Machine-learning estimates for known or invented materials (not first-principles results)

compound & space group & system & theory & formation energy [eV] \\
\hline
MnV11Mo2N7 & P4/mmm & neutral N vacancy, N-rich & ML-r2SCAN & 2.02 \\
Ag$_{5}$CeRa$_{2}$S$_{6}$ & C2/m & neutral Ce-site vacancy ($\mathrm{V_{Ce}}$), Ce-rich growth conditions & ML-r2SCAN+rVV10 & 5.92 \\
orthorhombic Ba$_3$Si$_4$ & Imm2 & neutral vacancy on the Si sublattice, at the Si-rich extreme & ML-r2SCAN & 0.94 \\
monoclinic Sc$_2$GeSe$_5$ & P2$_1$/c & neutral vacancy on the Se sublattice, at the Se-rich extreme & ML-r2SCAN & 1.17 \\
tetragonal Fe$_5$Co$_2$Pd$_5$ & P4/mmm & neutral vacancy on the Co sublattice, at the Co-rich extreme & ML-r2SCAN & 1.48 \\
orthorhombic NaCa$_4$SiS$_4$ & Pban & neutral vacancy on the S sublattice, at the S-rich extreme & ML-r2SCAN & 5.08 \\
orthorhombic BaCu$_2$O$_3$ & Cmmm & neutral vacancy on the Ba sublattice, at the Ba-rich extreme & ML-r2SCAN & 7.07 \\
cubic LiZrPdAl & F$\bar{4}$3m & neutral vacancy on the Li sublattice, at the Li-rich extreme & ML-r2SCAN & 1.13 \\
MgHgZn2S4 & I-42m & neutral S vacancy, S-rich & ML-r2SCAN+rVV10 & 2.52 \\
orthorhombic Na$_2$CdSe$_2$ & Ibam & neutral vacancy on the Se sublattice, at the Se-rich extreme & ML-r2SCAN & 2.68 \\
rhombohedral Ba$_2$Sr$_2$Nb$_2$O$_9$ & R3m & neutral vacancy on the O sublattice, at the O-rich extreme & ML-r2SCAN & 5.90 \\
orthorhombic Ba$_2$AgAl$_6$ & Cmce & neutral vacancy on the Ba sublattice, at the Ba-rich extreme & ML-r2SCAN & 2.65 \\
orthorhombic Co$_5$Sb$_3$Te$_3$ & Pmm2 & neutral vacancy on the Te sublattice, at the Te-rich extreme & ML-r2SCAN+rVV10 & 2.30 \\
monoclinic La$_5$Ir$_2$O$_{12}$ & C2/m & neutral vacancy on the La sublattice, at the La-rich extreme & ML-r2SCAN & 10.19 \\
monoclinic Ca$_7$Si$_2$NbN$_9$ & P2$_1$/m & neutral vacancy on the Nb sublattice, at the Nb-rich extreme & ML-r2SCAN & 8.63 \\
orthorhombic MgNiAs$_2$Se$_2$ & C222$_1$ & neutral vacancy on the Se sublattice, at the Se-rich extreme & ML-r2SCAN & 2.58 \\